Machine-learning estimates, not calculations

Pd(110)/BaMg2As2(0001) interface
functional: ML-predicted r2SCAN+rVV10
remark: this method failed a lab check: work of separation
ideal work of separation: 2.8 J m-2

CuAl2-type Ni2B(112) with a RuAl(110) overlayer
functional: ML-predicted r2SCAN+rVV10
remark: this method has passed no lab check, and failed one on pairs that react
ideal work of separation: 4.37 J m-2

VN(100)/Y5Si3(10-10) interface
functional: ML-predicted r2SCAN+rVV10
ideal work of separation: 2.29 J m-2

Mo3Ge(100)/IrGe(001) interface
functional: ML-predicted r2SCAN+rVV10
ideal work of separation: 3.72 J m-2

PdTe(10-10)/LaYO3(100) interface
functional: ML-predicted r2SCAN+rVV10
remark: this method failed a lab check: work of separation
ideal work of separation: 0.7 J m-2

Pd4Se(100)/ErMg(110) interface
functional: ML-predicted r2SCAN+rVV10
ideal work of separation: 4.18 J m-2

orthorhombic perovskite-type SrSnO3(001) with an Al(111) overlayer
functional: ML-predicted r2SCAN+rVV10
remark: this method failed a lab check: a work of adhesion's change between two substrates
ideal work of separation: 2.23 J m-2

CaF2(110)/Sc2Se3(001) interface
functional: ML-predicted r2SCAN+rVV10
ideal work of separation: 0.84 J m-2

C2/m NbTe2(20-1) on P63mc Ru7B3(0001)
functional: ML-predicted r2SCAN+rVV10
ideal work of separation: 2.51 J m-2

Rh(111) on Ti-ended CaTiO3(010) (orthorhombic perovskite structure)
functional: ML-predicted r2SCAN+rVV10
remark: this method failed a lab check: a work of adhesion's change between two substrates
ideal work of separation: 1.6 J m-2

P42/mmc PtS(110) on Fm-3m SrSe(100)
functional: ML-predicted r2SCAN+rVV10
ideal work of separation: 0.72 J m-2

cubic TaN(100)/InAs(100) interface
functional: ML-predicted r2SCAN+rVV10
remark: this method failed a lab check: work of separation
ideal work of separation: 1.44 J m-2

Ir(111)/NdCd(110) interface
functional: ML-predicted r2SCAN+rVV10
ideal work of separation: 3.89 J m-2

hexagonal Si3N4(0001)/BaMg2P2(0001) interface
functional: ML-predicted r2SCAN+rVV10
ideal work of separation: 2.67 J m-2

Ti3AlC(100)/ZrC(100) interface
functional: ML-predicted r2SCAN+rVV10
ideal work of separation: 2.75 J m-2

Nb3Ge(111)/YVO4(100) interface
functional: ML-predicted r2SCAN+rVV10
remark: this method failed a lab check: work of separation
ideal work of separation: 1.82 J m-2

Cmcm LaRh(001) on F-43m HoAuSn(110)
functional: ML-predicted r2SCAN+rVV10
remark: this method failed a lab check: work of separation
ideal work of separation: 2.26 J m-2

VB(111)/Mn5Ge3(10-10) interface
functional: ML-predicted r2SCAN+rVV10
ideal work of separation: 3.34 J m-2

Nb5B6(010)/Ni3C(10-14) interface
functional: ML-predicted r2SCAN+rVV10
ideal work of separation: 5.19 J m-2

Ni3Sn4(100)/La2O2Se(01-11) interface
functional: ML-predicted r2SCAN+rVV10
remark: this method failed a lab check: work of separation
ideal work of separation: 1.31 J m-2

ZrPtGe(001)/VB2(10-11) interface
functional: ML-predicted r2SCAN+rVV10
ideal work of separation: 3.04 J m-2

bcc W(110)/ScAs(100) interface
functional: ML-predicted r2SCAN+rVV10
ideal work of separation: 2.83 J m-2

trigonal GeO2(10-11)/Sc4C3(110) interface
functional: ML-predicted r2SCAN+rVV10
ideal work of separation: 3.58 J m-2

Li(100)/Co2MnGa(111) interface
functional: ML-predicted r2SCAN+rVV10
ideal work of separation: 2.67 J m-2